# Predictions of a model fitted to DFT for known or invented materials

When K₂O₂Sn [P2₁2₁2₁] is calculated with ML-PBE0 (remark: without LO-TO splitting), the highest phonon wavenumber at q = 0 (without LO–TO splitting) is 626 1/cm.
When the Sr₀.₅Ca₀.₅TiO₃–KTa₀.₇₅Sb₀.₂₅O₃ heterointerface on a (001) LaYO₃ substrate is calculated with an ML model of a dielectric-dependent hybrid+SOC (remark: this method failed a lab check), the ΔEc (second layer relative to the first layer) is -0.03 eV.
We ran ML-r2SCAN on ordered Rb₀.₂₅K₀.₅Li₀.₂₅Sb [Cmcm] and found that its hole effective mass is 0.79 m0.
We ran ML-r²SCAN+rVV10 on a CaMg₂N₂(0001) [P3̄m1]/InP(110) [F4̄3m] stack (remark: this method failed a lab check) and found that its W_sep is 0.72 J m-2.
We ran ML-PBEsol on N₉Ta₉Zr (103) [P1̄] and found that its workfunction is 3.44 eV.
We ran ML-HSE06+SOC on Si0.65625Ge0.34375/In0.4375Ga0.5625P on Ge(110) (remark: this method failed a lab check) and found that its ΔEc (second layer relative to the first layer) is 0.41 eV.
We ran ML-r2SCAN on a-HfSiO₄ covered by Ca₃Co (remark: a learned potential made the glass; this method failed a lab check) and found that its effective work function (EWF) is 3.66 eV.
When crystalline Zr3Pd on amorphous ZrO2 is calculated with ML-r2SCAN (remark: a learned potential made the glass; this method failed a lab check), the effective work function (EWF) is 3.61 eV.
We ran ML-r2SCAN on an isolated Zn solute atom in Pt and found that its enthalpy of solution from the pure element is -1.56 eV.
We ran ML-r2SCAN on Pa2ZnSi2 [P4/mbm] and found that its plasma frequency ωp is 2.25 eV.
We ran an ML model of a dielectric-dependent hybrid+SOC on the Sr₀.₅Pb₀.₅ZrO₃–KTaO₃ heterointerface on a (001) Sr₀.₅Pb₀.₅SnO₃ substrate (remark: this method failed a lab check) and found that its ΔEv (first layer relative to the second layer) is 0.84 eV.
When nitrogen substituting for sulfur in AuPS₄ [P1̄] is calculated with ML-HSE06 (remark: further charges may be stable), the acceptor ionization energy (0/−1) is 1.04 eV.
When AuSi₃Sn₂Sr₄Y₂ [Amm2] is calculated with ML-r2SCAN, the B0 is 52 GPa.
When Mn2Ni4SnSb [P4/mmm] is calculated with ML-r²SCAN, quasi-harmonic to first order, the mean linear thermal expansion coefficient at 300 K from r2SCAN is 15.6 ppm/K.
We ran ML-HSE06 on Lu6ZrSc2Ti3O20 [Cc] and found that its ΔHf is -3.55 eV atom⁻¹.
We ran ML-HSE06 on C₁₂H₁₆I₂CuN₄O₈ [P1̄] and found that its predicted bandgap is 3.59 eV.
When Ac₂MgN₄Si (001) [Pnma] is calculated with ML-r2SCAN, the ionization potential is 2.69 eV.
We ran ML-r2SCAN on a-ZrO₂ covered by MnOs (remark: a learned potential made the glass) and found that its work per unit area to separate the interface without relaxation is 2.58 J m-2.
When GaN(0001) with a V overlayer is calculated with ML-r²SCAN with HSE06 band edges (remark: this method failed a lab check), the n-SBH is 0.45 eV.
When Cu₃O₉Ra₂ (101) [P2₁] (from the bulk band edges) is calculated with ML-HSE06, the ionization potential is 5.95 eV.
We ran ML-HSE06 on the (011) surface of K5SbS4 [Cmc21] (from the bulk band edges) and found that its ionization potential is 3.89 eV.
When AlCu₂InLa [Cmce] is calculated with ML-r2SCAN, the predicted bandgap is 0.00 eV.
When Cd₂CoI₆ (21̄1̄2) [P3̄1m] is calculated with ML-r²SCAN+rVV10, the surface energy γ is 0.23 J m-2.
When B₂InO₆Y (221̄) [C2] is calculated with ML-r2SCAN, the surface energy γ is 0.99 J m-2.
When a-Al₂O₃ covered by RhLu is calculated with ML-r2SCAN (remark: a learned potential made the glass; this method failed a lab check), the effective work function (EWF) is 3.65 eV.
We ran ML-r²SCAN+rVV10 on F₃NbS [P2/c] (remark: without LO-TO splitting) and found that its highest phonon wavenumber at q = 0 (without LO–TO splitting) is 697 1/cm.
We ran ML-r²SCAN+rVV10 on the Ta(110)–h-BN monolayer interface and found that its energy per unit area to separate the interface into unrelaxed slabs is 0.32 J m-2.
When amorphous Si63Al32Y5 oxide is calculated with ML-r2SCAN (remark: a learned potential made the glass), the form. energy is -3.01 eV atom⁻¹.
We ran ML-r²SCANh on K₂Mg₃Te₄ [Ibam] (remark: without LO-TO splitting) and found that its highest phonon wavenumber at q = 0 (without LO–TO splitting) is 312 1/cm.
When As₂SSb₅Y₇Zr [C2/m] is calculated with ML-r²SCAN+rVV10, the G is 48.4 GPa.
We ran ML-r2SCAN on In₂Pd₁₃ (312) [P1̄] and found that its workfunction is 4.99 eV.
When Co₂LaSb₂Te₅ [P6̄m2] is calculated with ML-r2SCAN, the B0 is 63 GPa.